formula  space group  theory  remark  highest phonon wavenumber at q = 0 (without LO–TO splitting) [cm-1]
Bi$_3$SbPb$_4$O$_{14}$  P2$_1$2$_1$2$_1$  ML-r²SCAN  without LO-TO splitting  679
InZn$_2$AlNa$_2$S$_6$  P2$_1$  ML-r2SCAN+rVV10  without LO-TO splitting  451
CuAlNa  P-6m2  ML-r²SCAN  without LO-TO splitting  332
TaCO4  Cmmm  ML-r2SCAN+rVV10  without LO-TO splitting  1425
Ta$_3$YO$_9$  P4$_2$/mnm  ML-r²SCAN  without LO-TO splitting  924
Ti$_6$CaO$_{13}$  P-1  ML-r2SCANh  without LO-TO splitting  859
CuVF5  C2/c  ML-r2SCAN+U  without LO-TO splitting  618
Zr$_7$HfBa$_8$O$_{24}$  I4/mmm  ML-r²SCAN  without LO-TO splitting  796